Machine-learning estimates, not calculations

According to ML-predicted HSE06 hybrid DFT, the Be<sub>i</sub>–F<sub>i</sub> complex in Si has a binding energy E<sub>b</sub> (Be<sub>i</sub>[0] + F<sub>i</sub>[-] -> (Be<sub>i</sub>–F<sub>i</sub>)[-], isolated defects minus complex) of 0.75 eV.
According to ML-predicted HSE06 hybrid DFT, Ge on Si's site next to a vacancy of C in 3C-SiC (space group F-43m) has a binding energy E<sub>b</sub> (Ge<sub>Si</sub>[0] + V<sub>C</sub>[2+] -> (Ge<sub>Si</sub>–V<sub>C</sub>)[2+], isolated defects minus complex) of 0.43 eV.